Rough figures, taken from calculations and perturbed at random

approximate DFT-HSE06 gives a V_Al-V_O pair in rhombohedral LaAlO3 (remark: the host may rearrange around v_Al–v_O(+1)) a trap level Et − Ev (+/-) of 1.37 eV.
approximate DFT-HSE06 predicts that C on Si's site next to Zr on Si's site in alpha-quartz SiO2 (P3221) (remark: C_Si–Zr_Si(-2) has rearranged away from the named sites; the host may rearrange around C_Si–Zr_Si(-2)) has a trap depth Ec − Et (-/2-) of 0.48 eV.
approximate DFT-HSE06 gives interstitial Li diffusion in polar orthorhombic HfO2 (Pca21) (+1 charge state) a migration energy barrier along the [0 0 1] direction of 1.34 eV.
approximate DFT-HSE06 gives a Na_Sn-H_i pair in α-SnO a pair binding energy (> 0 is attractive) for neutral defects of 0.86 eV.
approximate DFT-HSE06 predicts that Si on Al's site next to interstitial O in alpha-Al2O3 (R-3c) has a trap level Et − Ev (-/3-) of 7.44 eV.
approximate DFT-HSE06 predicts that a B_C-B_C pair in cubic diamond (C) has a trap level Et − Ev (0/-) of 1.38 eV.
approximate DFT-HSE06 gives a Hf_Al-Y_Al pair in w-AlN a pair binding energy (> 0 is attractive) for Hf_Al⁻ + Y_Al⁰ → (Hf_Al-Y_Al)⁻ of 0.76 eV.
approximate DFT-HSE06 predicts that a Mg_Ga-V_P pair in zinc-blende GaP (F-43m) has a trap level Et − Ev (2-/3-) of 2.11 eV.